Estimates, from a fitted model

compound | ML-estimated bulk modulus [GPa]
Re₇₁Si₂₉ = 316
WN₀.₅₉₇₆As₀.₃₉₈₄ = 290
Sb2Se9 = 17.0
Fe₂NiO₂Se₂Sr₂ = 67
Sn₂CrO₅ = 137
KMgZn₂F₇ = 68
Ba₂Y₀.₉₅Pr₀.₀₅Cu₃O₆.₈₅ = 110
Cd₅Si₁₆Pt₁₀ = 158
ScPd₂Zr₉ = 103
Sr₄Ga₃AgN₆ = 97
VNbO5 = 80
LiClF4 = 14.4
ZnPRh = 149
P1.9As0.1Sr3 = 42.4
Tm2Zr2O7 = 169
K3BO3 (P21/c) = 38.5